Within ML-RPBE, the Hf<sub>5</sub>U<sub>3</sub>Nb<sub>10</sub>(110) surface (space group #123) is found to have an O adsorption energy (RPBE) of -2.68 eV. Fm-3m Al(100) on R-3 La4Ti3O12(0001) was studied in ML-r2SCAN+rVV10 with HSE06 band edges (remark: this method failed a lab check), where its barrier height Φ<sub>Bn</sub> equals 0.38 eV. Within ML-DD-RSH-CAM, Va<sub>Se</sub> in Mg<sub>2</sub>AlB<sub>3</sub>Se<sub>6</sub>S<sub>2</sub> (space group #166) (remark: further charges may be stable) is found to have an E(1+/0) - E<sub>VBM</sub> of 1.85 eV. Cs4Y6VSe7S6 (space group P42/nmc) was studied in ML-HSE06, where its predicted E<sub>g</sub> equals 1.84 eV.